Output of a DFT surrogate for materials that may not exist

Within ML-r²SCAN, largely disordered RuSc on amorphous ZrO2 (remark: a learned potential made the glass) is found to have a rigid work of separation of 4.9 J/m².
the Ba$_3$Hf/a-HfO$_2$ interface, interfacial oxygen 2 nm⁻² was studied in ML-r²SCAN (remark: a learned potential made the glass), where its rigid work of separation equals 2.8 J/m².
Within ML-r²SCAN, crystalline Ti3Ag on amorphous Al2O3 (remark: a learned potential made the glass) is found to have a rigid work of separation of 3.5 J/m².
Within ML-r²SCAN, crystalline ReTaLa2 on amorphous Al2O3 (remark: a learned potential made the glass) is found to have a rigid work of separation of 3.0 J/m².
the MgTa/a-ZrO$_2$ interface was studied in ML-r²SCAN (remark: a learned potential made the glass), where its rigid work of separation equals 2.1 J/m².
Within ML-r²SCAN, the Re$_3$Pd/a-SiO$_2$ interface (remark: a learned potential made the glass) is found to have a rigid work of separation of 0.7 J/m².
the Zr$_3$Cd/a-HfO$_2$ interface, interfacial oxygen 4.5 nm⁻² was studied in ML-r²SCAN (remark: a learned potential made the glass), where its rigid work of separation equals 3.5 J/m².
the crystalline Rh$_3$Ti/a-ZrO$_2$ interface was studied in ML-r²SCAN (remark: a learned potential made the glass), where its rigid work of separation equals 2.9 J/m².